Estimated by a model fitted to DFT

P4/nmm AcOBr(001) on P42/mnm MgH2(110) was studied in estimated r²SCAN+rVV10, where its interfacial work of separation equals 0.58 J/m^2. cubic HoTl(100) on top of cubic ZnTe(100) was studied in estimated r²SCAN+rVV10 (remark: this method failed a lab check: work of separation), where its interfacial work of separation equals 2 J/m^2.